Estimated by a model fitted to DFT

estimated HSE06 gives the 1NN complex of one La atom in place of a host Hf atom with substitutional Si on the O site in monoclinic HfO2 in P21/c an association energy for La_Hf(-1) + Si_O(0) → La_Hf–Si_O(-1) of 0.71 eV.